crystal, method, remark, density (d) [g/cm3]
Mo0.62Mg0.38 glass, ML-r2SCAN meta-GGA, a learned potential made the glass, 6.40
Te0.47Se0.38Ca0.15 glass, ML-r2SCAN+rVV10, a learned potential made the glass, 5.00
amorphous Al61Si20B19 oxynitride with 16% N, ML-r2SCAN+rVV10, a learned potential made the glass, 2.80
amorphous Fe74Al17La9, ML-r2SCAN meta-GGA, a learned potential made the glass, 6.55
Si0.62Te0.31Sb0.07 glass, ML-r2SCAN+rVV10, a learned potential made the glass, 3.95
GaSnInOx glass (Ga:Sn:In = 45:43:12), ML-r2SCAN+rVV10, a learned potential made the glass, 6.16
amorphous W81Ti15B4, ML-r2SCAN meta-GGA, a learned potential made the glass, 16.10
amorphous N68B32 oxide, ML-r2SCAN+rVV10, a learned potential made the glass, 3.04
amorphous Zr44Hf37Al19 oxynitride with 6% N, ML-r2SCAN+rVV10, a learned potential made the glass, 6.77
"silicon yttrium niobium oxynitride glass (Y/(Si+Y+Nb) = 0.34, Nb/(Si+Y+Nb) = 0.23, N/(N+O) = 0.5)", ML-r2SCAN+rVV10, a learned potential made the glass, 4.43
amorphous Ti40P36La24 oxide, ML-r2SCAN+rVV10, a learned potential made the glass, 4.08
InZnGaOx glass (In:Zn:Ga = 81:13:6), ML-r2SCAN+rVV10, a learned potential made the glass, 6.69
amorphous Ca41Ge25W24Fe10 oxide, ML-r2SCAN+rVV10, a learned potential made the glass, 4.69
Se0.7Al0.25Ge0.05 glass, ML-r2SCAN+rVV10, a learned potential made the glass, 3.97
In0.49Zn0.39Hf0.12O1.36 glass, ML-r2SCAN+rVV10, a learned potential made the glass, 6.88
"germanium boron aluminum oxynitride glass (B/(Ge+B+Al) = 0.24, Al/(Ge+B+Al) = 0.14, N/(N+O) = 0.81)", ML-r2SCAN+rVV10, a learned potential made the glass, 4.06